ML estimates for materials that may not exist (not first-principles results).

Compound  Space group  Case  Theory  Remark  Result
orthorhombic Al₂Ti₂Ba₄S₅O₅  No. 44  -  ML-r²SCAN  -  estimated band gap 0.23 eV
orthorhombic BiLa₃O₇  No. 63  (021) facet, from the bulk band edges  ML-HSE  -  ionization energy 6.64 eV
monoclinic NiRhSc  No. 5  -  ML-r²SCAN  -  bulk modulus 167 GPa
trigonal RhMg₃Ca₂  No. 147  -  ML-r²SCAN  -  estimated band gap 0.00 eV
cubic ErNaK₂I₆  No. 225  -  ML-r2SCAN+rVV10  -  mean electron mass 1.24 m_e
monoclinic Rh₃NiMg₂Sb₄  No. 8  -  ML-r²SCAN  -  plasma frequency 3.79 eV
amorphous Zr₀.₉Si₀.₁O₁.₂₂N₀.₅₂ on GaN  -  -  ML-r2SCAN with hybrid band edges  a learned potential made the glass; this method failed a lab check  electron barrier 0.82 eV
In2RhAu  Cmmm  -  ML-r²SCAN  -  estimated band gap 0.00 eV
monoclinic CdCu₂SiSeS₃  No. 8  In(Cd)  ML-HSE  further charges may be stable  transition level above valence band (+1/0) 1.65 eV
orthorhombic plutonium monosilicide  No. 62  -  ML-r²SCAN  -  plasma frequency 1.86 eV
monolayer Sb2Te3 on Pb(100)  -  -  ML-r2SCAN+rVV10 with HSE06 band edges  this method failed a lab check  electron barrier -0.22 eV
BiPSe bilayer  -  -  ML-r2SCAN+rVV10  this method failed a lab check  work of separation 0.329 J/m²
orthorhombic Cs₂SeS₂  No. 36  vacancy-mediated sulfur self-diffusion, path: the easiest  ML-r2SCAN+rVV10 on a learned potential's paths  -  migration barrier 0.73 eV
β-Ga₂O₃ (001)/HfB₂ interface  -  -  ML-r2SCAN with HSE06 band edges  this method failed a lab check  electron barrier 0.12 eV
Ca2RhIr3Ga4  P-4m2  Ir and Rh on each other's sites, charge: 0  ML-r²SCAN  -  energy to exchange two nearby atoms -0.06 eV
orthorhombic InSi₂As  No. 31  neutral V(In), In-rich chemical potentials  ML-r²SCAN  -  defect formation energy 3.14 eV
GaP0.25Sb0.75/In0.3125Ga0.6875Sb on InP(001)  -  -  ML-HSE06 with spin–orbit coupling  this method failed a lab check  hole barrier from the first layer into the second -0.42 eV
a-In₀.₆₁Zn₀.₂Nb₀.₁₂Ga₀.₀₇Ox  -  -  ML-r2SCAN+rVV10  a learned potential made the glass  density 6.34 g/cm³
tetragonal HgMgGe₂P₄  No. 82  V(P)  ML-r2SCAN with HSE06 band edges  further charges may be stable  transition level above valence band (0/-1) 0.74 eV
cubic MgCd₃Se₄  No. 215  -  ML-r2SCAN+rVV10  -  mean linear thermal expansion at 300 K 4.1 ppm/K
interface of In₀.₂₅Ga₀.₇₅As₀.₁₂₅Sb₀.₈₇₅ with GaSb on InAs(001)  -  -  ML-HSE06 with spin–orbit coupling  this method failed a lab check  hole barrier from the first layer into the second 0.01 eV
VRuSe₄ bilayer  -  -  ML-r2SCAN+rVV10  this method failed a lab check  work of separation 0.376 J/m²
tetragonal Ni₂Cu₅O₆  No. 125  (100) facet  an ML model of the study of adsorption in HSE06+D4 (starting from r2SCAN+rVV10's structures)  -  adsorption energy of H by HSE06+D4 -1.23 eV
CaAu on amorphous HfO₂  -  -  ML-r²SCAN  a learned potential made the glass; this method failed a lab check  effective work function 3.33 eV